Machine-learning estimates, not calculations

compound; theory; remark; interfacial work of separation [J/m²]
Ir(111) on Sr-ended SrSnO3(010) (orthorhombic perovskite structure); ML-predicted r²SCAN+rVV10; this method failed a lab check: a work of adhesion's change between two substrates; 0.98
Sc(0001)/HfC(001); ML-predicted r²SCAN+rVV10; this method has passed no lab check, and failed one on pairs that react; 2.81
Cu2GeTe3(121) grown on AgScO2(0001); ML-predicted r²SCAN+rVV10; this method failed a lab check: work of separation; 1.24
AuZn(110) grown on CaMg2Sb2(0001); ML-predicted r²SCAN+rVV10; this method failed a lab check: work of separation; 1.27